| formula | symmetry | theory | average linear CTE at 300 K (r2SCAN) [×10⁻⁶ K⁻¹] |
|---|---|---|---|
| CsK2Cu7Au | P-1 | ML-r2SCAN, quasi-harmonic to first order | 22.8 |